The numbers that follow are not calculations or measurements: all are machine-learned estimates of what the specified method would give. Some random noise has been added.

The entry for silicon containing Cr substituting for Si and the Na-on-Si substitution as nearest neighbours records the surrogate HSE06 pair stabilization energy (energy saved by combining two neutral defects into a neutral complex) as 1.4 eV.
Checked the surrogate HSE06 neutral-pair binding energy (positive when the pair is more stable than its separate neutral parts) for the nearest-neighbour configuration of C on the Mg sublattice and substitutional Se on the O site in rock-salt MgO and got about 1.06 eV.
For one Mn atom in an interstitial position at the junction of Ir and Si(111) (remark: an idealized interface), the segregation energy (negative when the best interface site is more stable than a site inside the semiconductor) expected from surrogate r2SCAN is -1.9 eV.
The surrogate HSE06 number for the binding energy (energy released when two neutral defects form a neutral pair) of the F_i defect with a single H atom replacing O as its nearest neighbour in Sc2O3 is about 2.27 eV.
The segregation energy for a single Zn atom replacing Ge sitting between the Hf2Si film and the Ge(001) surface (remark: an idealized interface), according to surrogate r2SCAN, is about -1.4 eV.
Checked the surrogate HSE06 overall cluster binding energy (all species neutral, positive when more stable than the fully separated parts) for the Se2S2V complex in germanium and got 8.24 eV.
The entry for the dopant-decorated vacancy Se3SiV in germanium (remark: all defects neutral) records the surrogate HSE06 overall binding energy as 6.0 eV.
At the surrogate HSE06 level, the binding energy (cost of moving the two defects far apart, all species neutral) for Ru occupying one Al site paired with substitutional N on the O site at nearest-neighbour distance in Al2O3 (C2/m) is 1.6 eV.
For reference, the surrogate HSE06 binding energy (energy released when two neutral defects form a neutral pair) for the Ga_Ge substitutional defect and one Ta atom in an interstitial position side by side in SiGe (F-43m) is 1.5 eV.
For the pairwise binding energy for the vanadium interstitial adjacent to a single C interstitial in silicon (remark: all defects neutral), the surrogate HSE06 value is 2.1 eV.
The segregation energy per atom (most stable interface position minus a position inside the semiconductor) obtained with surrogate r2SCAN for substitutional Zn at the Si(111) face beneath a layer of Ti2Ga3 (remark: an idealized interface) is about -1.8 eV.
For an interface between Ag and Ge(001) containing one Fe atom in an interstitial position (remark: an idealized interface), we find the surrogate r2SCAN segregation energy (energy change on moving the dopant from inside the semiconductor to its most stable interface site) to be -1.4 eV.
We report the surrogate r2SCAN segregation energy (final minus initial energy as the dopant leaves the semiconductor interior for the best interface site) for the N_i defect at the buried interface of Sc5Si3-covered SiGe(001) (remark: an idealized interface) as -2.6 eV.
The surrogate HSE06 data give the neutral-pair binding energy for Sc2O3 with the vanadium-on-Sc substitution sitting right next to substitutional La on the Sc site as 1.4 eV.
We report the surrogate HSE06 attachment energy (one extra neutral interstitial joining a neutral cluster, positive if bound) for Si (Fd-3m) containing one W atom in an interstitial position attached to a vacancy with three As on neighbouring lattice sites as 1.90 eV.
